Learned estimates of DFT results for known or invented materials (not calculations).

orthorhombic Zr5Cr9Si4B5(010) in Pbam
functional: ML-RPBE
RPBE adsorption energy of C: 0.85 eV

orthorhombic ScNiGe(011) in Pnma
functional: ML-RPBE
RPBE adsorption energy of H: -0.59 eV

cubic Pu2Zn3SiPt6(211) in Pm-3
functional: ML-RPBE
DFT-RPBE CH3 adsorption energy: 0.55 eV

LaPt2In2 in I4/mmm, (100) surface
functional: ML-BEEF-vdW, on RPBE's structures
BEEF-vdW hydrogen adsorption energy E_ads: -0.25 eV

orthorhombic Ca2Ti4Tl4Sn2O15(110) in Ima2
functional: ML-RPBE
RPBE adsorption energy of N: 1.31 eV

PtRh3Al2 in P-3m1, (0001) surface
functional: an ML model of the study of adsorption in HSE06 (starting from r2SCAN+rVV10's structures)
S adsorption energy (HSE06): -1.35 eV

monoclinic Sr4PdAg(021) in C2/c
functional: an ML model of the study of adsorption in HSE06+D4 (starting from r2SCAN's structures)
E_ads(S) from HSE06+D4: -3.14 eV

cubic BaSrCa2(210) in F-43m
functional: ML-RPBE
DFT-RPBE CH3 adsorption energy: 0.34 eV

Pr3Ti3Al3Pt5 in R-3m, (0001) surface
functional: an ML model of the study of adsorption in HSE06 (starting from r2SCAN's structures)
NH3 adsorption energy (HSE06): -0.99 eV

orthorhombic Hf2Fe3Si4(131) in Cmce
functional: ML-BEEF-vdW, on RPBE's structures
BEEF-vdW fluorine adsorption energy E_ads: -1.73 eV

BaNb2Po6 in P-31m, (10-11) surface
functional: ML-RPBE
RPBE adsorption energy of H: 0.46 eV

monoclinic In4N3(31-1) in C2/m
functional: ML-RPBE
RPBE adsorption energy of H: -0.63 eV

Ti2NbIr in C2/m, (001) surface
functional: ML-RPBE
RPBE adsorption energy of O: -2.74 eV

orthorhombic TiIrAs(210) in Pnma
functional: ML-RPBE
RPBE adsorption energy of Cl: -1.30 eV

orthorhombic Si3GeRu6Se20(100) in Cmmm
functional: an ML model of the study of adsorption in HSE06+D4 (starting from r2SCAN's structures)
E_ads of CO (HSE06+D4): -0.91 eV

monoclinic Sn3V15Se19(10-1) in P21/m
functional: an ML model of the study of adsorption in HSE06 (starting from r2SCAN's structures)
S adsorption energy (HSE06): -0.46 eV

Sc6C5 in C2/m, (021) surface
functional: an ML model of the study of adsorption in HSE06+D4 (starting from r2SCAN's structures)
E_ads(H) from HSE06+D4: -1.54 eV

orthorhombic ZrCr2Ge6(101) in C222
functional: ML-RPBE
DFT-RPBE OH adsorption energy: -0.61 eV

monoclinic CdZn2Te3(010) in Cc
functional: ML-RPBE
DFT-RPBE CO adsorption energy: -0.19 eV

monoclinic MgHg5Se8(101) in C2
functional: ML-DFT-r2SCAN
F adsorption energy (r2SCAN): 0.09 eV

cubic Sr3LaMn4O12(211) in Im-3m
functional: an ML model of the study of adsorption in HSE06 (starting from r2SCAN's structures)
H adsorption energy (HSE06): -1.77 eV

hexagonal B3Ga(10-10) in P63/mmc
functional: ML-DFT-r2SCAN
S adsorption energy (r2SCAN): -1.51 eV

tetragonal Al2CoPt(110) in P4/mmm
functional: ML-DFT-r2SCAN
H adsorption energy (r2SCAN): -0.45 eV

tetragonal TiVN2(101) in P4/mmm
functional: ML-DFT-r2SCAN
H adsorption energy (r2SCAN): -0.14 eV